# Machine-learning estimates (not simulated directly)

Compound, Space group, Theory, Remark, Highest-frequency Γ mode without LO–TO splitting [cm⁻¹]
sodium neodymium oxide NaNdO₂, Pnma, ML-DFT (r2SCAN), without LO-TO splitting, 549
magnesium zinc sulfide MgZnS₂, Cm, ML-DFT (r2SCAN), without LO-TO splitting, 360
antifluorite K₂S, -, ML-r²SCAN+rVV10, without LO-TO splitting, 170
yttrium aluminum indium selenide Y₂AlInSe₆, R-3, ML-r²SCAN+rVV10, without LO-TO splitting, 294
CsCl-type KF, -, ML-DFT (r2SCAN), without LO-TO splitting, 153
HfYONS, P3m1, ML-r²SCAN+U, without LO-TO splitting, 660
cadmium gallium copper selenide Cd₂Ga₃CuSe₉, I-42m, ML-DFT (r2SCAN), without LO-TO splitting, 264
cadmium gallium rhodium oxide CdGa₃RhO₇, Pna2₁, ML-PBE0, without LO-TO splitting, 788